At the ML-RPBE level, the (100) surface plane of zirconium yttrium nitride (ZrY5N4) (C2/m) shows a RPBE adsorption energy of NH of -2.08 eV.
According to ML-r2SCAN meta-GGA, the (10-12) surface plane of V2CoCuSn2 intermetallic (P3m1) has a r²SCAN adsorption energy of CO of -2.04 eV.
According to ML-RPBE, the (023) surface plane of nickel tin arsenide (Ni5SnAs2) (Cmcm) has an E_ad of Cl using RPBE of -0.72 eV.
According to an ML model of the study of adsorption in HSE06 (starting from r2SCAN's structures), the (01-12) surface plane of barium oxide (Ba2O) (P3m1) has an adsorption energy E_ads of NH3 calculated with the HSE06 hybrid functional of -0.66 eV.
At the ML-RPBE level, the (0001) surface plane of cobalt nickel hydride (CoNi4H) (R-3m) shows an E_ad of H using RPBE of -0.35 eV.
According to ML-RPBE, the (101) surface plane of silver copper platinum sulfide (AgCuPtS2) (P21/c) has an E_ad of H using RPBE of 0.02 eV.
At the ML-RPBE level, the (10-10) surface plane of sodium tantalum nitride (NaTa3N2) (P63/mmc) shows an E_ad of O using RPBE of -2.37 eV.
According to an ML model of the study of adsorption in HSE06 (starting from r2SCAN's structures), the (100) surface of ScMg8Cu4 (I4/mmm) has an E_ad of H using HSE06 of -0.67 eV.
According to an ML model of the study of adsorption in HSE06+D4 (starting from r2SCAN's structures), the (110) surface plane of strontium lead germanide (Sr2PbGe2) (Cmmm) has an energy change on hydrogen adsorption using the HSE06 hybrid functional with Grimme's D4 dispersion of -0.23 eV.
According to ML-RPBE, YTcBr3O2 (10-12) (P-6m2) has a RPBE adsorption energy of OOH of 3.78 eV.
At the ML-r2SCAN meta-GGA level, the (0001) surface plane of rhodium iridium arsenide (RhIrAs) (P-62m) shows a r²SCAN adsorption energy of H2O of -0.58 eV.
At the ML-r2SCAN meta-GGA level, the (201) surface plane of Zr2CuAl5 intermetallic (Pbam) shows a r²SCAN adsorption energy of NH3 of -1.08 eV.
At the ML model of the study of adsorption in HSE06+D4 (starting from r2SCAN+rVV10's structures) level, the (100) surface of SrMn2As2 (Pnma) shows an energy change on sulfur adsorption using the HSE06 hybrid functional with Grimme's D4 dispersion of -1.59 eV.
According to ML-r2SCAN meta-GGA, the (112) surface of WGa3 (I4/mmm) has a r²SCAN adsorption energy of OH of -0.65 eV.
According to ML-RPBE, the (10-10) surface plane of zirconium scandium nitride (Zr5Sc2N4) (P63mc) has an E_ad of H using RPBE of -1.18 eV.
According to ML-RPBE, the (20-1) surface plane of copper titanium selenide (Cu2TiSe3) (C2/m) has an E_ad of N using RPBE of 1.62 eV.